Estimates for ideal, clean interfaces

{"formula": "Pm-3n Nb3Au(110) on Fd-3m ZrMo2(110)", "xc": "ML-predicted r2SCAN+rVV10", "W_sep [J/m2]": 5.6}
{"formula": "YbSi₂(101̄1)/LaGaO₃(001)", "xc": "ML-predicted r2SCAN+rVV10", "remark": "this method failed a lab check: work of separation", "W_sep [J/m2]": 1.68}
{"formula": "CuSe₂(010)/Ti₃AlC₂(0001)", "xc": "ML-predicted r2SCAN+rVV10", "W_sep [J/m2]": 4.11}
{"formula": "R-3m MgAl2Se4(0001) on I41/a CaWO4(101)", "xc": "ML-predicted r2SCAN+rVV10", "W_sep [J/m2]": 0.29}
{"formula": "CrO₂(110)/Ni(110)", "xc": "ML-predicted r2SCAN+rVV10", "W_sep [J/m2]": 1.8}
{"formula": "BeS(110)/Si₂N₂O(010)", "xc": "ML-predicted r2SCAN+rVV10", "W_sep [J/m2]": 1.93}
{"formula": "Cu₂GeTe₃(010)/ScAl₃(110)", "xc": "ML-predicted r2SCAN+rVV10", "W_sep [J/m2]": 1.68}
{"formula": "Fm-3m ZrB12(110) on Pnnm CuSe2(010)", "xc": "ML-predicted r2SCAN+rVV10", "W_sep [J/m2]": 1.99}
{"formula": "Ca(111)/Cu(100)", "xc": "ML-predicted r2SCAN+rVV10", "W_sep [J/m2]": 2.14}
{"formula": "Au(001) on WO3(010) (monoclinic tungsten trioxide structure)", "xc": "ML-predicted r2SCAN+rVV10", "remark": "this method failed a lab check: a work of adhesion's change between two substrates", "W_sep [J/m2]": 0.42}
{"formula": "MgPd(110)/Cs(110)", "xc": "ML-predicted r2SCAN+rVV10", "W_sep [J/m2]": 0.77}
{"formula": "Ba(110) on Nb₂O₅(110)", "xc": "ML-predicted r2SCAN+rVV10", "remark": "this method failed a lab check: a work of adhesion's change between two substrates", "W_sep [J/m2]": 2.16}
{"formula": "PbTe(100)/FeF₂(001)", "xc": "ML-predicted r2SCAN+rVV10", "W_sep [J/m2]": 0.96}
{"formula": "WC(101̄0)/Hf₂Si(001)", "xc": "ML-predicted r2SCAN+rVV10", "W_sep [J/m2]": 5.54}
{"formula": "Ni(001) on NbSi₂(0001)", "xc": "ML-predicted r2SCAN+rVV10", "remark": "this method has passed no lab check, and failed one on pairs that react", "W_sep [J/m2]": 5.04}
{"formula": "HoRh(110)/Fe(100)", "xc": "ML-predicted r2SCAN+rVV10", "W_sep [J/m2]": 3.35}